crystal, space group, method, refractive index at 589 nm (across c)
Sn7F16, "R-3, No. 148", ML-r2SCAN+U shifted to the HSE06 gap, 1.83